The numbers that follow are not calculations or measurements: all are machine-learned estimates of what the specified method would give. Some random noise has been added.

For Mg on a host lattice site where amorphous HfTiO4 meets Si(001) (remark: an idealized interface; a learned potential made the glass), surrogate r2SCAN gives the segregation energy per atom (most stable interface position minus a position inside the semiconductor) as -1.92 eV.
As for the dopant-decorated vacancy Te3V in silicon after capturing a single F interstitial (remark: all defects neutral), the interstitial trapping energy with surrogate HSE06 comes out at about 3.0 eV.
Property: relaxed work of separation (impurity left on the energetically preferred surface); system: Ir(111) on B-ended TiB2(0001) (aluminium diboride structure) with 3.6 atoms of Ti per square nanometre between them (remark: not checked against measurements); surrogate r2SCAN value: about 3.4 J/m2.
Surrogate HSE06 predicts the complex binding energy (sum of the two neutral formation energies minus that of the neutral pair) for zinc-blende ZnS containing Ni on the Zn sublattice and one N atom in an interstitial position as nearest neighbours to be 3.6 eV.
For the Pb(001)/NiSi(111) (MnP structure) junction incorporating 1.44 ML of B (remark: this method has passed no lab check, and failed one on pairs that react), the surrogate r2SCAN+rVV10 relaxed interfacial work of separation is 1.0 J/m².
Surrogate r2SCAN+rVV10 puts the relaxed work of adhesion for Sr(111) on N-ended Ta2N(-12-11) (ε-Fe2N structure) with B at a dose of 5.9e14 cm^-2 trapped beneath the film (remark: this method has passed no lab check, and failed one on pairs that react) at 2.3 J/m².
For a system consisting of the TiAl(101)-on-orthorhombic perovskite-type CaZrO3(001) interface carrying 2.2 atoms of F per square nanometre (remark: this method failed a lab check: a work of adhesion's change between two substrates), the surrogate r2SCAN+rVV10 work of separation is 1.8 J/m².
Modelling a complex of substitutional Sr on the Ga site and Ba occupying one Ga site at nearest-neighbour separation in GaSb (F-43m) with surrogate HSE06, one finds that the pair binding energy (energy of the isolated neutral defects minus that of the neutral pair) is 1.3 eV.
Surrogate HSE06 pair binding energy for one Mo atom in place of a host Si atom next to Co at a site normally held by Si in Si (remark: all defects neutral): about 1.44 eV.
The predicted relaxed film-substrate work of separation for the Ir(111)/RuB2(110) (ruthenium diboride structure) interface after the addition of 3.0 atoms of B per square nanometre (remark: this method has passed no lab check, and failed one on pairs that react), using surrogate r2SCAN+rVV10, is 3.8 J/m².
The relaxed interfacial work of separation that surrogate r2SCAN+rVV10 assigns to an overlayer of CuPd(110) on YF3(001) (β-YF3 structure) with Mg at 6.9 atoms per nm² at the buried interface (remark: this method failed a lab check: a work of adhesion's change between two substrates) is about 1.65 J/m2.
Turning to the first-neighbour pair formed by Y on the Ge sublattice and one Se atom in place of a host Ge atom in germanium, the surrogate HSE06 pairing energy (isolated neutral defects minus neutral pair, positive if bound) amounts to 2.4 eV.
The predicted interface segregation energy (referenced to the dopant inside the semiconductor, negative if the best interface site attracts it) for Ge on a host lattice site where Ir meets Si(111) (remark: an idealized interface), using surrogate r2SCAN, is -0.1 eV.
Note on the interface between TiN(001) and TaN(10-11) (ε-TaN structure) containing F at a coverage of 1/3 ML (remark: not checked against measurements): relaxed separation work with surrogate r2SCAN is about 0.87 J/m2.
For reference, the surrogate r2SCAN+rVV10 relaxed interfacial work of separation for CuZn(110) on Ni2B(101) (CuAl2 structure) with 9.4 S atoms per square nanometre between them (remark: this method has passed no lab check, and failed one on pairs that react) is 1.3 J/m2.
